The room-temperature ML-estimated direct bandgap in Nd₃Y₃GeSe₁₁ is 2.32 electronvolts.
The room-temperature ML-estimated direct bandgap in InP₀.₉₉Bi₀.₀₁ is 1.50 electronvolts.